Surrogate-model predictions

With surrogate HSE06, we obtain for a Ti–Ni defect pair (Ti_Al–Ni_i) in rhombohedral lanthanum aluminate (remark: shallow levels aren't counted) a transition level below conduction band (+1/0) of 1.34 eV.
Calculations on a Cd–C defect pair (Cd_Hf–C_i) in ordered Hf0.5Zr0.5O2 (space group Pc) (ordered alloy phase) with estimated HSE06 yield a binding energy (positive if they attract) (Fermi level at mid-gap) of 2.54 eV.
Calculations on a B–O defect pair (B_Si–O_i) in α-quartz silica with surrogate HSE06 (remark: shallow levels aren't counted) yield a transition level above valence band (+1/0) of 1.23 eV.
Calculations on a C–N defect pair (C_O–N_O) in cubic yttrium oxide with estimated HSE06 (remark: shallow levels aren't counted) yield a transition level above valence band (+7/+5) of 0.07 eV.
Calculations on Cl on F's site next to N on F's site in CaF2 (space group Fm-3m) with ML-predicted HSE06 (remark: shallow levels aren't counted) yield a transition level above valence band (+3/+2) of 1.85 eV.
With estimated HSE06, we obtain for a Ti–Ti defect pair (Ti_Zr–Ti_Zr) in baddeleyite (zirconia) a binding energy (positive if they attract) (Ti_Zr(-1) + Ti_Zr(-1) → Ti_Zr–Ti_Zr(-2)) of -0.11 eV.
Calculations on a S–Y defect pair (S_O–Y_Hf) in monoclinic hafnium oxide (space group P21/c) with ML-HSE06 yield a binding energy (positive if they attract) (between neutral defects) of 1.61 eV.
Calculations on a Ta–O defect pair (Ta_La–O_i) in hexagonal lanthanum oxide with ML-estimated HSE06 yield a binding energy (positive if they attract) (Ta_La(+2) + O_i(-2) → Ta_La–O_i(0)) of 1.2 eV.
Calculations on a Sc–F defect pair (Sc_Ce–F_i) in fluorite ceria with surrogate HSE06 yield a binding energy (positive if they attract) (Sc_Ce(0) + F_i(0) → Sc_Ce–F_i(0)) of 1.14 eV.
Calculations on a Sc–Fe defect pair (Sc_C–Fe_i) in carbon (space group Fd-3m) with estimated HSE06 (remark: shallow levels aren't counted) yield a transition level above valence band (+1/0) of 2.32 eV.
With surrogate r2SCAN, we obtain for I diffusing interstitially in tetragonal tin monoxide (q=-1) a migration barrier of 0.44 eV.
Calculations on a Si–Cl defect pair (Si_Ti–Cl_i) in rutile (titanium dioxide) with estimated HSE06 yield a binding energy (positive if they attract) (between neutral defects) of 0.27 eV.
With ML-estimated HSE06, we obtain for a F–Ge defect pair (F_Si–Ge_Si) in 4H-silicon carbide (remark: shallow levels aren't counted) a transition level above valence band (0/-1) of 2.19 eV.
With ML-predicted HSE06, we obtain for Ag on Zn's site next to Ti on Zn's site in wurtzite ZnO (space group P63mc) a binding energy (positive if they attract) (Ag_Zn(0) + Ti_Zn(+2) → Ag_Zn–Ti_Zn(+2)) of 0.29 eV.
Calculations on a C–In defect pair (C_N–In_B) in boron nitride (space group F-43m) with ML-estimated HSE06 yield a binding energy (positive if they attract) (C_N(+1) + In_B(0) → C_N–In_B(+1)) of 1.16 eV.
Calculations on an I–Na defect pair (I_O–Na_i) in sapphire (alumina) with estimated HSE06 yield a binding energy (positive if they attract) (I_O(-1) + Na_i(-1) → I_O–Na_i(-2)) of 0.91 eV.
With estimated r2SCAN, we obtain for In diffusing interstitially in zircon-type ZrSiO4 (q=+1) a migration barrier of 0.19 eV.
With estimated HSE06, we obtain for an As–W defect pair (As_Ge–W_Ge) in argutite (germanium dioxide) (remark: shallow levels aren't counted) a transition level above valence band (+3/+2) of 2.22 eV.
Calculations on a Ge–Li defect pair (Ge_In–Li_Zn) in IGZO (space group P2/m) (ordered alloy phase) with ML-predicted HSE06 yield a binding energy (positive if they attract) (Ge_In(+1) + Li_Zn(-1) → Ge_In–Li_Zn(0)) of 0.39 eV.
Calculations on a Li–Re defect pair (Li_Ga–Re_Ga) in wurtzite gallium nitride with ML-HSE06 yield a binding energy (positive if they attract) (Li_Ga(-2) + Re_Ga(+1) → Li_Ga–Re_Ga(-1)) of 1.29 eV.
With surrogate HSE06, we obtain for Co diffusing interstitially in zinc-blende gallium phosphide (q=+1) a migration barrier of 0.71 eV.
With surrogate HSE06, we obtain for C on Si's site next to Li on Si's site in beta-Si3N4 (space group P63/m) (remark: shallow levels aren't counted) a transition level above valence band (-3/-5) of 5.36 eV.
With ML-predicted HSE06, we obtain for a Br–vacancy defect pair (Br_S–V_S) in molybdenite (molybdenum disulfide) (space group P63/mmc) a binding energy (positive if they attract) (Br_S(+1) + v_S(-2) → Br_S–v_S(-1)) of 0.83 eV.
Calculations on Pt migration by the interstitial mechanism in ZnS (space group F-43m) (zinc-blende, charge +2) with estimated r2SCAN yield a migration barrier of 1.03 eV.